A machine-learned model estimated all of the following values to approximate the stated functional; they are not calculations or measurements. Some random noise has been added.

With the ML-estimated r2SCAN functional, the dopant segregation energy for an extra Ta atom between lattice sites at the interface of SiGe(001) with an overlayer of Nb3Au (relaxed from COD 1510254) (remark: an idealized interface) works out to -2.7 eV.
In ML-estimated HSE06, the pairwise binding energy associated with a single Mo interstitial in the first coordination shell of Ru at an interstitial site in BeO (remark: all defects neutral) is about 0.1 eV.
System: NaCl(110) (rock salt structure) coated with RuAl(110), with 0.83 ML of S at the boundary (remark: not checked against measurements); functional: ML-estimated r2SCAN; relaxed work of adhesion: about 0.03 J/m2.
The short answer is that the ML-estimated r2SCAN interfacial dopant segregation energy for an interstitial Cr atom where Ni3B meets Si(110) (remark: an idealized interface) is -2.3 eV.
Turning to an overlayer of Pt(111) on rutile-type GeO2(101) with Si at a dose of 5.4e14 cm^-2 at the buried interface (remark: this method failed a lab check: a work of adhesion's change between two substrates), the ML-estimated r2SCAN+rVV10 film-substrate work of separation (including relaxation, with the impurity remaining on the surface where it is more stable) amounts to 2.2 J/m2.
Within ML-estimated r2SCAN, the dopant segregation energy (positive if the dopant prefers the semiconductor interior to every interface site) for a single Ta interstitial at the plane of contact between NbNi3 (relaxed from COD 1522733) and Si(001) (remark: an idealized interface) comes to about -2.73 eV.
Based on ML-estimated HSE06, the pair dissociation energy (energy needed to split the neutral pair into isolated neutral defects) for the Ni interstitial adjacent to Te on the O sublattice in rutile GeO2 is estimated at about -0.1 eV.
With ML-estimated HSE06, the neutral-pair binding energy (positive when the pair is more stable than its separate neutral parts) for the first-neighbour pair formed by Ti at an interstitial site and Co at an interstitial site in orthorhombic Si2N2O is 2.4 eV.
The best-site segregation energy (interface minus semiconductor interior) that ML-estimated r2SCAN assigns to As on the Si sublattice placed at the TaB2 (AlB2 type)-on-Si(001) interface (remark: an idealized interface) is -0.6 eV.
For an interstitial Co atom located at the Si(110)/Ni2Ge boundary (remark: an idealized interface), we find the ML-estimated r2SCAN energy of segregation (dopant at the optimal interface site minus dopant in the semiconductor) to be about -2.1 eV.
The separation energy per unit area (after relaxation, impurity kept on the side that minimizes the energy) that ML-estimated r2SCAN+rVV10 assigns to Cr(110) on TiSi-ended Ti5Si3(10-11) (Mn5Si3 structure) with B at 1/3 monolayer coverage trapped beneath the film (remark: this method has passed no lab check, and failed one on pairs that react) is 4.1 J/m².
ML-estimated HSE06 pair binding strength (energy by which the neutral pair lies below its separate neutral constituents) for a vacancy in germanium after capturing an interstitial Ru atom: 3.27 eV.
